Task: estimate the ML-r2SCAN+rVV10 with HSE06 band edges result for an Au_{Ge} center in CdAlGeAs₃ [Cc] (at the chemical potential limit most favorable to the defect) (remark: further charges may be stable).
Answer: energy of defect formation with the Fermi level at the gap centre 1.82 eV

Q: What does ML-r2SCAN+rVV10 with HSE06 band edges give for a Fe_{Ge} center in orthorhombic inverse perovskite Ca₃GeO [Pnma] (at the chemical potential limit most favorable to the defect) (remark: further charges may be stable)?
A: The energy of defect formation with the Fermi level at the gap centre is 1.71 eV.

Task: estimate the ML-r2SCAN with HSE06 band edges result for a Mo_{Nb} center in monoclinic SrNb₂O₆ (at the chemical potential limit most favorable to the defect) (remark: further charges may be stable).
Answer: energy of defect formation with the Fermi level at the gap centre -1.28 eV

Task: estimate the ML model of the study of a defect (r2SCAN+rVV10, against HSE06's band edges) result for a Ta_{In} center in ordered In₀.₅Al₀.₅As [P4̄m2] (remark: further charges may be stable).
Answer: defect formation energy at mid-gap under the most favorable growth conditions 2.34 eV

Q: What does ML-r2SCAN with HSE06 band edges give for a Tl_{F} center in TlBa₂LaF₈ [I4̄m2] (at the chemical potential limit most favorable to the defect) (remark: further charges may be stable)?
A: The energy of defect formation with the Fermi level at the gap centre is 2.70 eV.

Task: estimate the ML-r2SCAN with HSE06 band edges result for a V_{Pt} center in HfPtSe₄ [Cmmm] (at the chemical potential limit most favorable to the defect) (remark: further charges may be stable).
Answer: energy of defect formation with the Fermi level at the gap centre 1.88 eV

Task: estimate the ML model of the study of a defect (r2SCAN+rVV10, against HSE06's band edges) result for interstitial H in TiPtGe [F-43m] (remark: further charges may be stable).
Answer: defect formation energy at mid-gap under the most favorable growth conditions 1.89 eV

Task: estimate the ML-r2SCAN with HSE06 band edges result for Mn on As's site in PtSi3As2 [P1] (in the growth that favours it most) (remark: further charges may be stable).
Answer: energy of defect formation with the Fermi level at the gap centre 1.97 eV

Q: What does ML-r2SCAN with HSE06 band edges give for a Sn_{As} center in CuGa₂AsS₂ [I4̄m2] (at the chemical potential limit most favorable to the defect) (remark: further charges may be stable)?
A: The energy of defect formation with the Fermi level at the gap centre is 1.05 eV.

Task: estimate the ML model of the study of a defect (r2SCAN+rVV10, against HSE06's band edges) result for a Hᵢ center in NbTeSeI₂ [C2/m] (remark: further charges may be stable).
Answer: defect formation energy at mid-gap under the most favorable growth conditions 1.61 eV

Q: What does ML-r2SCAN with HSE06 band edges give for Cs on Pu's site in Cs2Bi2PuS6 [C2/m] (in the growth that favours it most) (remark: further charges may be stable)?
A: The energy of defect formation with the Fermi level at the gap centre is 2.29 eV.

Task: estimate the ML-r2SCAN with HSE06 band edges result for a Te_{Br} center in La₂ONBr [C2/m] (at the chemical potential limit most favorable to the defect) (remark: further charges may be stable).
Answer: energy of defect formation with the Fermi level at the gap centre 0.46 eV

Q: What does ML-r2SCAN+rVV10 with HSE06 band edges give for a V_{Al} center in ZnAl₂SnAs₄ [I4̄2m] (at the chemical potential limit most favorable to the defect) (remark: further charges may be stable)?
A: The energy of defect formation with the Fermi level at the gap centre is 2.37 eV.

Task: estimate the ML-r2SCAN+rVV10 with HSE06 band edges result for H on S's site in HgCdS2 [Pmn21] (in the growth that favours it most) (remark: further charges may be stable).
Answer: energy of defect formation with the Fermi level at the gap centre 1.02 eV

Q: What does ML-r2SCAN with HSE06 band edges give for an Al_{Ga} center in ordered Ga₀.₈₇₅Al₀.₁₂₅As [F4̄3m] (at the chemical potential limit most favorable to the defect) (remark: further charges may be stable)?
A: The energy of defect formation with the Fermi level at the gap centre is -0.03 eV.

Task: estimate the ML-r2SCAN with HSE06 band edges result for a S_{Na} center in Na₃Au₅S₄ [Ccc2] (at the chemical potential limit most favorable to the defect) (remark: further charges may be stable).
Answer: energy of defect formation with the Fermi level at the gap centre 1.40 eV

Q: What does ML-r2SCAN with HSE06 band edges give for a Se_{S} center in Ag₂SiSeS₂ [Imm2] (at the chemical potential limit most favorable to the defect) (remark: further charges may be stable)?
A: The energy of defect formation with the Fermi level at the gap centre is -0.06 eV.

Task: estimate the ML-r2SCAN with HSE06 band edges result for an O_{P} center in Na₃BP₂ [P2₁/c] (at the chemical potential limit most favorable to the defect) (remark: further charges may be stable).
Answer: energy of defect formation with the Fermi level at the gap centre 1.30 eV

Q: What does ML-r2SCAN with HSE06 band edges give for Te on Sb's site in YPtSb [F-43m] (in the growth that favours it most) (remark: further charges may be stable)?
A: The energy of defect formation with the Fermi level at the gap centre is 0.75 eV.

Task: estimate the ML model of the study of a defect (r2SCAN, against HSE06's band edges, with one trapped carrier's self-interaction removed) result for an Al_{Ga} center in GaN [C2] (remark: further charges may be stable).
Answer: defect formation energy at mid-gap under the most favorable growth conditions 0.01 eV

Task: estimate the ML model of the study of a defect (r2SCAN, against HSE06's band edges) result for interstitial H in Cu6Zn3Sn3Se4S8 [Cm] (remark: further charges may be stable).
Answer: defect formation energy at mid-gap under the most favorable growth conditions 1.42 eV

Task: estimate the ML model of the study of a defect (r2SCAN+rVV10, against HSE06's band edges, with one trapped carrier's self-interaction removed) result for a Hᵢ center in CaIn₂GeP₄ [I4̄2m] (remark: further charges may be stable).
Answer: defect formation energy at mid-gap under the most favorable growth conditions 1.16 eV

Q: What does an ML model of the study of a defect (r2SCAN+rVV10, against HSE06's band edges) give for a Fᵢ center in MoSe₂ [P6₃/mmc] (remark: further charges may be stable)?
A: The defect formation energy at mid-gap under the most favorable growth conditions is 1.71 eV.

Q: What does ML-r2SCAN with HSE06 band edges give for a Zn_{Y} center in YAgSe₂ [P2₁2₁2₁] (at the chemical potential limit most favorable to the defect) (remark: further charges may be stable)?
A: The energy of defect formation with the Fermi level at the gap centre is 0.32 eV.

Task: estimate the ML-r2SCAN+rVV10 with HSE06 band edges result for a Cl_{O} center in C₉H₁₄N₄O [P1̄] (at the chemical potential limit most favorable to the defect) (remark: further charges may be stable).
Answer: energy of defect formation with the Fermi level at the gap centre 2.12 eV

Q: What does ML-r2SCAN+rVV10 with HSE06 band edges give for a Ge_{Se} center in Rb₂Pd₃Se₄ [Fddd] (at the chemical potential limit most favorable to the defect) (remark: further charges may be stable)?
A: The energy of defect formation with the Fermi level at the gap centre is 1.67 eV.

Q: What does an ML model of the study of a defect (r2SCAN, against HSE06's band edges, with one trapped carrier's self-interaction removed) give for a Gd_{Ta} center in InTa₃N₆ [P3̄1m] (remark: further charges may be stable)?
A: The defect formation energy at mid-gap under the most favorable growth conditions is 2.69 eV.

Q: What does ML-r2SCAN+rVV10 with HSE06 band edges give for an As_{P} center in SiP [Cmc2₁] (at the chemical potential limit most favorable to the defect) (remark: further charges may be stable)?
A: The energy of defect formation with the Fermi level at the gap centre is -0.04 eV.

Q: What does ML-r2SCAN+rVV10 with HSE06 band edges give for a Hᵢ center in La₃SbS₆ [Cmc2₁] (at the chemical potential limit most favorable to the defect) (remark: further charges may be stable)?
A: The energy of defect formation with the Fermi level at the gap centre is 1.02 eV.

Task: estimate the ML model of the study of a defect (r2SCAN, against HSE06's band edges) result for As on Si's site in SiS2 [I-42d] (remark: further charges may be stable).
Answer: defect formation energy at mid-gap under the most favorable growth conditions 1.19 eV

Task: estimate the ML-r2SCAN with HSE06 band edges result for Cl on O's site in Mg2Ga2FePb3O8 [P21/c] (in the growth that favours it most) (remark: further charges may be stable).
Answer: energy of defect formation with the Fermi level at the gap centre 2.15 eV

Q: What does ML-r2SCAN+rVV10 with HSE06 band edges give for a V_{Br} center in Cs₂ZrPtI₄Br₆ [P3̄] (at the chemical potential limit most favorable to the defect) (remark: further charges may be stable)?
A: The energy of defect formation with the Fermi level at the gap centre is 1.08 eV.